# Predictions of a model fitted to DFT for real and hypothetical materials

Crystal	Theory	Remark	Formation energy [eV per atom]
amorphous Si15.7Al15Ta7.7O38.8N22.8	ML-DFT-r2SCAN	a learned potential made the glass	-2.22
amorphous Si81Sc14Ti5 oxynitride with 6% N	ML-DFT-r2SCAN	a learned potential made the glass	-2.88
amorphous Mg24.7Si16.3La3.1O44.2N11.8	ML-DFT-r2SCAN	a learned potential made the glass	-2.56
amorphous Si-As-S (25 at.% As and 11 at.% S, balance Si)	ML-r²SCAN+D3	a learned potential made the glass	-0.27
amorphous As35Sb10Se40O15	ML-r²SCAN+D3	a learned potential made the glass	-0.25
amorphous Ga23.7Ta15.1O36.7N24.5	ML-DFT-r2SCAN	a learned potential made the glass	-1.85
amorphous Ge22.7Ta10.7O55.2N11.3	ML-DFT-r2SCAN	a learned potential made the glass	-2.09
amorphous Ge9Sb7Ga7Se77	ML-r²SCAN+D3	a learned potential made the glass	-0.14